Surrogate-model predictions

{"formula": "rutile SnO2", "case": "Ge on Sn's site next to a vacancy of Sn", "xc": "estimated HSE06", "neutral complex dissociation energy [eV]": 0.58}
{"formula": "zincite (ZnO)", "case": "Cd occupying one Zn site next to the Na interstitial", "xc": "ML-predicted HSE06", "binding energy (positive if they attract) (between neutral defects) [eV]": 0.11}
{"formula": "zinc-blende GaAs", "sg": "F-43m", "case": "Ag at a Ga site next to interstitial H", "xc": "ML-predicted HSE06", "binding energy of the complex formed via Ag_Ga(-2) + H_i(+1) → Ag_Ga–H_i(-1) [eV]": 1.25}
{"formula": "α-SnO", "sg": "P4/nmm", "case": "Mo on Sn's site next to interstitial vanadium (V, which isn't a vacancy)", "xc": "ML-HSE06", "association energy ((Mo_Sn–vanadium_i)^3+ from Mo_Sn^+ + vanadium_i^2+, positive if bound) [eV]": 0.3}
{"formula": "3C-SiC", "case": "complex of silicon in place of one carbon atom and a chlorine interstitial", "xc": "estimated HSE06", "complex binding energy, Si_C(0) + Cl_i(+1) → Si_C–Cl_i(+1) [eV]": 0.68}
{"formula": "alpha-Al2O3", "sg": "R-3c", "case": "iron substituting for aluminum next to interstitial sodium", "xc": "estimated HSE06", "E_B (neutral) [eV]": 4.57}
{"formula": "anatase TiO2", "sg": "I41/amd", "case": "one N atom in place of a host O atom adjacent to the Zr-on-Ti substitution", "xc": "estimated HSE06", "binding energy, neutral complex from neutral partners [eV]": -0.13}
{"formula": "C", "sg": "Fd-3m", "case": "nitrogen in place of one carbon atom next to an antimony atom occupying a carbon site", "xc": "ML-predicted HSE06", "charge-conserving binding energy for N_C(0) + Sb_C(+1) → N_C–Sb_C(+1) [eV]": 1.1}